Machine-learning estimates, not calculations

1. monoclinic gallia, C_i-V_O pair: ML-DFT-HSE06 (remark: shallow levels aren't counted) (+1/0) level's depth below the conduction band minimum 0.98 eV
2. ordered Hf0.5Zr0.5O2 (Pc, #7), Y_Hf-N_O pair, ordered alloy phase: surrogate DFT-HSE06 (remark: shallow levels aren't counted) (+4/+3) level's depth below the conduction band minimum 4.33 eV
3. diamond cubic elemental silicon (Fd-3m, #227), Mg_Si-Au_Si pair: estimated DFT-HSE06 (remark: shallow levels aren't counted) (0/-1) level's depth below the conduction band minimum 0.65 eV
4. zinc blende gallium(III) phosphide, Te_P-Sb_Ga pair: estimated DFT-HSE06 (remark: shallow levels aren't counted) (+3/+1) level's depth below the conduction band minimum 1.58 eV
5. 4H-carborundum, Li_C-F_C pair: ML-predicted DFT-HSE06 (remark: shallow levels aren't counted) (0/-2) level's depth below the conduction band minimum 0.79 eV
6. wurtzite gallium(III) nitride, Ta_Ga-B_Ga pair: estimated DFT-HSE06 (remark: shallow levels aren't counted) (+2/+1) level's depth below the conduction band minimum 0.69 eV
7. cubic Y2O3 (Ia-3), Be at an interstitial site complexed with a Mn atom occupying an Y lattice site: ML-DFT-HSE06 (remark: shallow levels aren't counted) (+2/+1) level's depth below the conduction band minimum 3.88 eV
8. carbon (Fd-3m, #227), H_i-Cl_i pair: ML-DFT-HSE06 (remark: shallow levels aren't counted) (0/-1) level's depth below the conduction band minimum 0.26 eV
9. InGaZnO4 (P2/m), Hf on Ga's site next to Mn on Ga's site, an ordered alloy: surrogate DFT-HSE06 (remark: shallow levels aren't counted) (+3/+2) level's depth below the conduction band minimum 2.93 eV
10. rhombohedral LaAlO3 (R-3c), Ga on La's site next to Sn on La's site: estimated DFT-HSE06 (remark: shallow levels aren't counted) (+3/+2) level's depth below the conduction band minimum 5.25 eV
11. alpha-quartz silicon dioxide (P3_221, #154), Sc_Si-B_Si pair: surrogate DFT-HSE06 (remark: shallow levels aren't counted) (+1/0) level's depth below the conduction band minimum 7.4 eV
12. wurtzite aluminium nitride, Y_Al-Cl_N pair: ML-predicted DFT-HSE06 (remark: shallow levels aren't counted) (+2/+1) level's depth below the conduction band minimum 1 eV
13. HfO2 (Pca21), F on O's site next to S on O's site: ML-DFT-HSE06 (remark: shallow levels aren't counted) (-1/-3) level's depth below the conduction band minimum 0.26 eV